Estimates, from a fitted model

ML-estimated elastic constant C11 [GPa]
P0.97Sb0.03F5 = 11.5
tetragonal ZnH2 (zinc hydride) [P42/mnm, no. 136] = 41.9
Al0.06In1.94Te3 = 36.9
Hg3N2 (mercury(II) nitride) = 112
Ti7Ga2Rh = 204
cubic Xe0.95In0.05 [Fm-3m, no. 225] = 6.9
DyIr2F9 = 94
cubic Nb0.43Mo0.57 [Im-3m, no. 229] = 379
Cl0.3Br0.7 = 11.4
Mn0.7047Ge1.7253Fe0.47Ca0.12Al1.98Si3O12 = 212
Dy4Hf5S16 = 131
ScMn6S6 = 114
Zr0.99Ag0.01 = 143
Co0.96Ni0.04 [P63/mmc] = 286
cubic Cu0.97Au0.03 [Fm-3m, no. 225] = 171
Zn13S11Se2 = 115